According to ML-r²SCAN with hybrid band edges, the interface between a-Ba$_{2}$Nb$_{2}$O$_{7}$ and germanium (remark: a learned potential made the glass; this method failed a lab check) has a CBO (Ba$_{2}$Nb$_{2}$O$_{7}$ relative to Ge) of 2.23 eV. At the ML-r²SCAN with hybrid band edges level, the interface between a-Hf$_{0.8}$Mg$_{0.2}$O$_{1.8}$ and 4H-SiC (remark: a learned potential made the glass; this method failed a lab check) shows a CBO (Hf$_{0.8}$Mg$_{0.2}$O$_{1.8}$ relative to 4H-SiC) of 0.90 eV. According to ML-r²SCAN with hybrid band edges, the interface between a-Ga$_{0.7}$Al$_{0.3}$O$_{0.91}$N$_{0.39}$ and gallium arsenide (remark: a learned potential made the glass; this method failed a lab check) has a CBO (Ga$_{0.7}$Al$_{0.3}$O$_{0.91}$N$_{0.39}$ relative to GaAs) of 0.24 eV. According to ML-r²SCAN with hybrid band edges, the interface between a-Mg$_{0.6}$In$_{0.4}$O$_{1.2}$ and ML molybdenum disulfide (remark: a learned potential made the glass; this method failed a lab check) has a CBO (Mg$_{0.6}$In$_{0.4}$O$_{1.2}$ relative to MoS$_{2}$) of 1.02 eV. At the ML-r²SCAN with hybrid band edges level, the interface between a-SiO$_{2}$ and InGaP$_{2}$ (remark: a learned potential made the glass; this method failed a lab check) shows a CBO (SiO$_{2}$ relative to InGaP$_{2}$) of 3.87 eV. According to ML-r²SCAN with hybrid band edges, the interface between a-Tm$_{0.8}$Ta$_{0.2}$O$_{1.7}$ and ML tungsten diselenide (remark: a learned potential made the glass; this method failed a lab check; 4f levels left out) has a CBO (Tm$_{0.8}$Ta$_{0.2}$O$_{1.7}$ relative to WSe$_{2}$) of 2.25 eV. At the ML-r²SCAN with hybrid band edges level, amorphous Tb1O0.91N0.39 on monolayer WSe2 (remark: a learned potential made the glass; this method failed a lab check; 4f levels left out) shows a CBO (Tb$_{1}$O$_{0.91}$N$_{0.39}$ relative to WSe$_{2}$) of 2.05 eV. According to ML-r²SCAN with hybrid band edges, amorphous Nd2Ge2O7 on GaN (remark: a learned potential made the glass; this method failed a lab check; 4f levels left out) has a CBO (Nd$_{2}$Ge$_{2}$O$_{7}$ relative to GaN) of 1.43 eV. According to ML-r²SCAN with hybrid band edges, the interface between a-Hf$_{0.7}$Sm$_{0.3}$O$_{1.85}$ and gallium nitride (remark: a learned potential made the glass; this method failed a lab check; 4f levels left out) has a CBO (Hf$_{0.7}$Sm$_{0.3}$O$_{1.85}$ relative to GaN) of 1.76 eV. According to ML-r²SCAN with hybrid band edges, the interface between a-Zr$_{0.8}$Y$_{0.2}$O$_{1.9}$ and indium arsenide (remark: a learned potential made the glass; this method failed a lab check) has a CBO (Zr$_{0.8}$Y$_{0.2}$O$_{1.9}$ relative to InAs) of 2.97 eV. At the ML-r²SCAN with hybrid band edges level, the interface between a-Sr$_{0.8}$Si$_{0.2}$O$_{1.2}$ and Si$_{3}$Ge (remark: a learned potential made the glass; this method failed a lab check) shows a CBO (Sr$_{0.8}$Si$_{0.2}$O$_{1.2}$ relative to Si$_{3}$Ge) of 1.62 eV. At the ML-r²SCAN with hybrid band edges level, the interface between a-Sn$_{0.9}$In$_{0.1}$O$_{1.95}$ and InGaP$_{2}$ (remark: a learned potential made the glass; this method failed a lab check) shows a CBO (Sn$_{0.9}$In$_{0.1}$O$_{1.95}$ relative to InGaP$_{2}$) of -1.24 eV. According to ML-r²SCAN with hybrid band edges, the interface between a-HfO$_{1.71}$N$_{0.19}$ and InGaAs$_{2}$ (remark: a learned potential made the glass; this method failed a lab check) has a CBO (Hf$_{1}$O$_{1.71}$N$_{0.19}$ relative to InGaAs$_{2}$) of 2.64 eV. At the ML-r²SCAN with hybrid band edges level, the interface between a-Ho$_{0.6}$Er$_{0.4}$O$_{1.5}$ and gallium nitride (remark: a learned potential made the glass; this method failed a lab check; 4f levels left out) shows a CBO (Ho$_{0.6}$Er$_{0.4}$O$_{1.5}$ relative to GaN) of 1.28 eV. According to ML-r²SCAN with hybrid band edges, the interface between a-BeO$_{1.29}$Y$_{0.14}$ and 4H-SiC (remark: a learned potential made the glass; this method failed a lab check) has a CBO (Be$_{1}$O$_{1.29}$Y$_{0.14}$ relative to 4H-SiC) of 1.63 eV. At the ML-r²SCAN with hybrid band edges level, amorphous Zr0.8P0.2O1.9 on monolayer WSe2 (remark: a learned potential made the glass; this method failed a lab check) shows a CBO (Zr$_{0.8}$P$_{0.2}$O$_{1.9}$ relative to WSe$_{2}$) of 1.17 eV. At the ML-r²SCAN with hybrid band edges level, the interface between a-Hf$_{0.7}$Zr$_{0.3}$O$_{2}$ and ML tungsten diselenide (remark: a learned potential made the glass; this method failed a lab check) shows a CBO (Hf$_{0.7}$Zr$_{0.3}$O$_{2}$ relative to WSe$_{2}$) of 1.36 eV. At the ML-r²SCAN with hybrid band edges level, amorphous B0.7Zn0.3O1.35 on 4H-SiC (remark: a learned potential made the glass; this method failed a lab check) shows a CBO (B$_{0.7}$Zn$_{0.3}$O$_{1.35}$ relative to 4H-SiC) of 1.41 eV. According to ML-r²SCAN with hybrid band edges, amorphous La0.6Si0.4O1.7 on 4H-SiC (remark: a learned potential made the glass; this method failed a lab check) has a CBO (La$_{0.6}$Si$_{0.4}$O$_{1.7}$ relative to 4H-SiC) of 1.53 eV. According to ML-r²SCAN with hybrid band edges, amorphous Al0.5Ti0.5O1.5N0.17 on 4H-SiC (remark: a learned potential made the glass; this method failed a lab check) has a CBO (Al$_{0.5}$Ti$_{0.5}$O$_{1.5}$N$_{0.17}$ relative to 4H-SiC) of -0.22 eV. According to ML-r²SCAN with hybrid band edges, the interface between a-Zr$_{0.8}$Si$_{0.2}$O$_{2}$ and Si$_{3}$Ge (remark: a learned potential made the glass; this method failed a lab check) has a CBO (Zr$_{0.8}$Si$_{0.2}$O$_{2}$ relative to Si$_{3}$Ge) of 1.58 eV. At the ML-r²SCAN with hybrid band edges level, amorphous Zn0.8Zr0.2O1.2 on GaN (remark: a learned potential made the glass; this method failed a lab check) shows a CBO (Zn$_{0.8}$Zr$_{0.2}$O$_{1.2}$ relative to GaN) of -0.05 eV. At the ML-r²SCAN with hybrid band edges level, the interface between a-Hf$_{0.7}$Nd$_{0.3}$O$_{1.85}$ and Si$_{3}$Ge (remark: a learned potential made the glass; this method failed a lab check; 4f levels left out) shows a CBO (Hf$_{0.7}$Nd$_{0.3}$O$_{1.85}$ relative to Si$_{3}$Ge) of 1.96 eV. According to ML-r²SCAN with hybrid band edges, the interface between a-Hf$_{2}$La$_{2}$O$_{7}$ and InGaAs$_{2}$ (remark: a learned potential made the glass; this method failed a lab check) has a CBO (Hf$_{2}$La$_{2}$O$_{7}$ relative to InGaAs$_{2}$) of 2.89 eV. At the ML-r²SCAN with hybrid band edges level, amorphous HfMgO3 on InSb (remark: a learned potential made the glass; this method failed a lab check) shows a CBO (HfMgO$_{3}$ relative to InSb) of 3.33 eV. According to ML-r²SCAN with hybrid band edges, the interface between a-Tb$_{0.7}$Sn$_{0.3}$ON$_{0.43}$ and gallium nitride (remark: a learned potential made the glass; this method failed a lab check; 4f levels left out) has a CBO (Tb$_{0.7}$Sn$_{0.3}$O$_{1}$N$_{0.43}$ relative to GaN) of 0.10 eV. At the ML-r²SCAN with hybrid band edges level, the interface between a-La$_{0.8}$Zr$_{0.2}$O$_{1.16}$N$_{0.29}$ and germanium (remark: a learned potential made the glass; this method failed a lab check) shows a CBO (La$_{0.8}$Zr$_{0.2}$O$_{1.16}$N$_{0.29}$ relative to Ge) of 2.01 eV. At the ML-r²SCAN with hybrid band edges level, amorphous Y0.7Sc0.3O1.09N0.27 on GaN (remark: a learned potential made the glass; this method failed a lab check) shows a CBO (Y$_{0.7}$Sc$_{0.3}$O$_{1.09}$N$_{0.27}$ relative to GaN) of 1.15 eV. At the ML-r²SCAN with hybrid band edges level, the interface between a-Tm$_{0.6}$Ca$_{0.4}$O$_{1.11}$N$_{0.12}$ and gallium nitride (remark: a learned potential made the glass; this method failed a lab check; 4f levels left out) shows a CBO (Tm$_{0.6}$Ca$_{0.4}$O$_{1.11}$N$_{0.12}$ relative to GaN) of 1.20 eV. According to ML-r²SCAN with hybrid band edges, amorphous Ba0.8Ge0.2O1.2 on Ge (remark: a learned potential made the glass; this method failed a lab check) has a CBO (Ba$_{0.8}$Ge$_{0.2}$O$_{1.2}$ relative to Ge) of 1.96 eV. At the ML-r²SCAN with hybrid band edges level, the interface between a-Y$_{0.7}$Ga$_{0.3}$O$_{1.5}$ and gallium nitride (remark: a learned potential made the glass; this method failed a lab check) shows a CBO (Y$_{0.7}$Ga$_{0.3}$O$_{1.5}$ relative to GaN) of 1.18 eV. According to ML-r²SCAN with hybrid band edges, the interface between a-Y$_{2}$O$_{3}$ and In$_{2}$AsP (remark: a learned potential made the glass; this method failed a lab check) has a CBO (Y$_{2}$O$_{3}$ relative to In$_{2}$AsP) of 2.64 eV.